Estimates for ideal, clean interfaces

tetragonal Mn3Ga(001)/trigonal Ta2C(0001) interface
functional: surrogate r2SCAN+rVV10
interfacial work of separation: 4.6 J/m²

P6/mmm ThIr5(11-21) on P-31m Li2ZrF6(10-11)
functional: surrogate r2SCAN+rVV10
remark: this method failed a lab check: work of separation
interfacial work of separation: 0.7 J/m²

AlB2-type YSi2(11-20)/orthorhombic PtGe(011) interface
functional: surrogate r2SCAN+rVV10
interfacial work of separation: 1.7 J/m²

cubic SrHg(100)/hexagonal Co(10-11) interface
functional: surrogate r2SCAN+rVV10
interfacial work of separation: 2.3 J/m²

cubic HfRu(110)/α-Mg3Sb2(0001) interface
functional: surrogate r2SCAN+rVV10
remark: this method failed a lab check: work of separation
interfacial work of separation: 2 J/m²

cubic LaS(100)/cubic Ge(111) interface
functional: surrogate r2SCAN+rVV10
remark: this method failed a lab check: work of separation
interfacial work of separation: 1.7 J/m²

cubic RuAl(100)/cubic TiNiSn(110) interface
functional: surrogate r2SCAN+rVV10
remark: this method failed a lab check: work of separation
interfacial work of separation: 4.7 J/m²

cubic YMg(100)/MoSi2-type TaNi2(110) interface
functional: surrogate r2SCAN+rVV10
interfacial work of separation: 3.3 J/m²

hexagonal WC(10-10)/orthorhombic GaO2H(100) interface
functional: surrogate r2SCAN+rVV10
remark: this method failed a lab check: work of separation
interfacial work of separation: 0.9 J/m²

orthorhombic ScGe(111)/hexagonal Sm(0001) interface
functional: surrogate r2SCAN+rVV10
interfacial work of separation: 2.2 J/m²

I4/m Zr5Te4(100) on I-42d ZnGeAs2(110)
functional: surrogate r2SCAN+rVV10
remark: this method failed a lab check: work of separation
interfacial work of separation: 1 J/m²

tetragonal Mo5Ge3(100)/rock-salt CdO(100) interface
functional: surrogate r2SCAN+rVV10
remark: this method failed a lab check: work of separation
interfacial work of separation: 2 J/m²

rhombohedral RbErO2(0001)/rhombohedral Ba2NF(0001) interface
functional: surrogate r2SCAN+rVV10
interfacial work of separation: 0.2 J/m²

Cmce Ga(111) on P4/mmm NbRu(101)
functional: surrogate r2SCAN+rVV10
interfacial work of separation: 3.1 J/m²

Fm-3m Pb(100) on Fm-3m NdN(100)
functional: surrogate r2SCAN+rVV10
remark: this method failed a lab check: work of separation
interfacial work of separation: 1 J/m²

cubic Ir(111)/orthorhombic RuB2(100) interface
functional: surrogate r2SCAN+rVV10
interfacial work of separation: 4.7 J/m²

orthorhombic VB(010)/orthorhombic Ag3Sn(001) interface
functional: surrogate r2SCAN+rVV10
interfacial work of separation: 2.8 J/m²

tetragonal Mo2B(001)/D03 LaMg3(100) interface
functional: surrogate r2SCAN+rVV10
interfacial work of separation: 3.2 J/m²

orthorhombic CoGe2(110)/orthorhombic FeSe2(010) interface
functional: surrogate r2SCAN+rVV10
remark: this method failed a lab check: work of separation
interfacial work of separation: 1.5 J/m²

fcc Cu(111)/tetragonal RbN3(100) interface
functional: surrogate r2SCAN+rVV10
remark: this method failed a lab check: work of separation
interfacial work of separation: 0.5 J/m²

tetragonal Pt3Ge(211)/orthorhombic IrGe(001) interface
functional: surrogate r2SCAN+rVV10
interfacial work of separation: 2.9 J/m²

tetragonal ZrAl3(101)/tetragonal Nb3B2(100) interface
functional: surrogate r2SCAN+rVV10
interfacial work of separation: 4.1 J/m²

orthorhombic Hf3AlN(001)/γ′-Cu3Al(100) interface
functional: surrogate r2SCAN+rVV10
interfacial work of separation: 3.1 J/m²

P-6m2 MoC(10-10) on R-3m LaCuO2(01-12)
functional: surrogate r2SCAN+rVV10
remark: this method failed a lab check: work of separation
interfacial work of separation: 1.4 J/m²